Estimated by a model fitted to DFT

- NaHF₂(01-12) (R-3m)/ThO₂(111) (Fm-3m): ML-estimated r²SCAN+rVV10 work of separation (WoS) 0.63 J m⁻²
- Hf₃Si₂(111) (P4/mbm)/W(111) (Im-3m): ML-estimated r²SCAN+rVV10 work of separation (WoS) 4.8 J m⁻²